compound	space group	system	functional	remark	result
Sr₇HfB₆O₁₈	R3̄	Be substituting for B	ML-DFT-HSE06	further charges may be stable	(+/0) CTL above the VBM 0.8 eV
Hf₁₂Zr₉AlN₃ (hafnium zirconium aluminum nitride)	P4mm	-	ML-DFT-r2SCAN	-	E_form -0.5 eV atom⁻¹
Pd₂As/GaP(110) Schottky junction	-	-	ML-r2SCAN with HSE06 band edges	this method failed a lab check	Schottky barrier to the conduction band 1.4 eV
TaGe₄Al₈	Cm	-	ML-DFT-r2SCAN	-	plasma frequency ω_p 3.3 eV
Pb₂ZrO₅ (lead zirconium oxide)	P2₁2₁2₁	-	ML-DFT-HSE06	-	ε_∞ 5.4
glassy As₂₅Ge₈Se₁₁Te₅₆	-	-	ML-r2SCAN+D3	a learned potential made the glass	predicted gap without tail states 1.1 eV
MgTa2O6	C2/m	interstitial Ta	ML-DD-RSH-CAM	further charges may be stable	(+/0) CTL above the VBM 5.7 eV
Ti₃Ge(110) on Te₂SO₇(110)	-	-	ML-r2SCAN+rVV10 with HSE06 band edges	this method failed a lab check	Schottky barrier to the conduction band 2.2 eV
Ir5Zn2GaB2	P4/mbm	-	ML-DFT-r2SCAN	-	G 105 GPa
YMn3Ge2	C2/m	(001) surface	ML-DFT-PBEsol	-	E_vac − E_F 3.2 eV
Ga₂IrB₂ (gallium iridium boride)	Immm	-	ML-DFT-r2SCAN	-	predicted band gap 0.0 eV
RbNa2PO4	Pna21	-	ML-DFT-r2SCAN	without LO-TO splitting	maximum zone-center phonon frequency (no LO-TO splitting) 1076 1/cm
NdV	Cmcm	-	ML-DFT-r2SCAN	-	bulk elastic modulus 46 GPa
Pm-3m KZnF3(110) on Pna21 MgGeN2(010)	-	-	ML-r2SCAN+rVV10	this method failed a lab check	interfacial work of separation 1.5 J/m²
Ba₄Sb₂O(001) on a Ta₂O₅(100) substrate	-	-	ML-r2SCAN+rVV10 with HSE06 band edges	-	ΔE_v (film relative to the substrate) 4.3 eV
TlMoO2(PO4)	Fddd	-	ML-DFT-r2SCAN	-	hole effective mass 3 m0
intermetallic Mg₂In	Immm	-	ML-DFT-r2SCAN	-	plasma frequency ω_p 8.0 eV
glassy Cu₄₅Se₂₈Te₂₇	-	-	ML-r2SCAN+rVV10	a learned potential made the glass	density (d) 6.0 g/cm^3
rhombohedral Al₂O₃(0001) on a TaON(100) substrate	-	-	ML-r2SCAN+rVV10 with HSE06 band edges	-	ΔE_v (film relative to the substrate) -0.3 eV
Y in Cu at 400 K	-	-	ML-DFT-r2SCAN	-	segregation free energy at grain boundaries (ΔF_seg) -1.5 eV
FeSi₄N₄	P1	O substituting for N, in the growth environment that most promotes this defect	ML-r2SCAN with HSE06 band edges	further charges may be stable	defect formation enthalpy with the Fermi energy at midgap 1.0 eV
KBr(100) on a Li₃Sb(100) substrate	-	-	ML-r2SCAN+rVV10	this method failed a lab check	interfacial work of separation 0.4 J/m²
Hf	P63/mmc	dilute Ge solute	ML-DFT-r2SCAN	-	solution energy relative to the elemental solute -0.6 eV
intermetallic PuAl₃	P6₃/mmc	-	ML-DFT-r2SCAN	-	E_form -0.4 eV atom⁻¹
SrCoCuGe₂ (strontium cobalt copper germanide)	I4̄m2	(100)-oriented surface	ML-DFT-r2SCAN	-	E_vac − E_F 3.8 eV
Lu₂SiGe₂O₉	P4₁2₁2	-	ML-HSE06, on the structure from r2SCAN	-	ε_∞ 3.3
AgCu₂Ca₂Li₆N₂	C2	-	ML-DFT-r2SCAN	-	plasma frequency ω_p 3.4 eV
LaPtN	I4/mmm	neutral N vacancy, N-rich	ML-DFT-r2SCAN	-	ΔE_f 1.7 eV
MgCd2Se2S	Cc	(010) surface, from the bulk band edges	ML-DFT-r2SCAN	-	ionization energy 6.3 eV
Hf₂Mg₄N₃ (hafnium magnesium nitride)	P4₂/mnm	(210)-oriented surface	ML-DFT-r2SCAN	-	E_vac − E_F 3.2 eV
Nb2Cu2Tc3Se4F13	P2	-	ML-DFT-r2SCAN	-	hole effective mass 5 m0
Gd2LaO2	I4/mmm	La and Gd on each other's sites, charge: 0	ML-DFT-r2SCAN	-	E_f (close antisite pair) 0.3 eV